Estimated by a model fitted to DFT

Compound & Functional & Remark & Work per unit area to separate the interface into two free surfaces [J/m2] \\
\hline
ScPd3(100) (Pm-3m) on AlGaAs2(100) (P-4m2) [zincblende (110)] & ML-estimated r2SCAN+rVV10 & this method failed a lab check: work of separation & 2.28 \\